Machine-learning estimates, not calculations

Crystal	Space group	Case	Method	Pair binding energy (positive = bound) for Ti_Hf (q = 0) + Fe_i (q = +3) → (Ti_Hf-Fe_i) (q = +3) [eV]
orthorhombic HfO2	Pca21	Ti replacing Hf complexed with a Fe interstitial	ML-estimated HSE06 hybrid DFT	0.49